## CaLaYbCeO6 [C2/c]
ML-HSE06 hybrid DFT results
estimated band gap: 4.22 eV

## orthorhombic Be6SiCl8 [Pnma]
ML-HSE06 hybrid DFT results
estimated band gap: 3.22 eV

## orthorhombic MgCd2SrO4 [Imma]
ML-GW (G₀W₀@r2SCAN) results
estimated band gap: 2.64 eV

## AgAlGeS3 [Cmcm]
ML-HSE06 hybrid DFT results
estimated band gap: 1.76 eV

## tetragonal Zr2Ti2GaSbO12 [P4/n]
ML-evGW0 results
estimated band gap: 4.96 eV

## monoclinic LiGaTiGeO6 [C2/c]
ML-HSE06 hybrid DFT results
estimated band gap: 4.65 eV

## triclinic C7H8BrNO [P-1]
ML-HSE06 hybrid DFT results
estimated band gap: 4.00 eV

## BaLuLiSe3 [Cmcm]
ML-DD-r2SCANH with spin-orbit coupling results
estimated band gap: 2.87 eV

## tetragonal Cs4Rb5Pb4Br16Cl [I4/mmm]
ML-HSE06 hybrid DFT results
estimated band gap: 2.61 eV

## monoclinic Rb2LiBiO3 [P21/m]
ML-HSE06 hybrid DFT results
estimated band gap: 3.83 eV

## tetragonal Ba8Ca21Cd3S32 [P4/mmm]
ML-GW (G₀W₀@r2SCAN) results
estimated band gap: 3.30 eV

## Nb2HfO4 [Fd-3m]
ML-HSE06 hybrid DFT results
estimated band gap: 1.13 eV

## monoclinic Ag2HgSiSe4 [Pc]
ML-HSE06 hybrid DFT results
estimated band gap: 1.39 eV

## tetragonal BaCa2SnO [P4/mmm]
ML-HSE06 hybrid DFT results
estimated band gap: 0.00 eV

## tetragonal ZnMn3O4 [I-4]
ML-GW (G₀W₀@r2SCAN) results
estimated band gap: 1.64 eV

## monoclinic Cr3InAu4S8 [C2/c]
ML-HSE06 hybrid DFT results
estimated band gap: 1.06 eV

## KNaPaTe3 [Cmcm]
ML-HSE06 hybrid DFT results
estimated band gap: 2.20 eV

## tetragonal Dy4CuAs8Au3 [P4/nmm]
ML-HSE06 hybrid DFT results
remark: 4f levels left out
estimated band gap: 0.00 eV

## TlCeBr4 [C2/m]
ML-HSE06 hybrid DFT results
estimated band gap: 3.85 eV

## tetragonal BaRaCu4Sb4 [I-42m]
ML-HSE06 with spin-orbit coupling results
estimated band gap: 0.00 eV

## orthorhombic B10O9N4 [Amm2]
ML-HSE06 hybrid DFT results
estimated band gap: 6.11 eV

## monoclinic Na8CaGa6TiS16 [P2/m]
ML-HSE06 hybrid DFT results
estimated band gap: 1.91 eV

## Au2Ga3 [P63/mmc]
ML-HSE06 hybrid DFT results
estimated band gap: 0.00 eV

## monoclinic Li2TaNbN4 [Cm]
ML-HSE06 hybrid DFT results
estimated band gap: 1.96 eV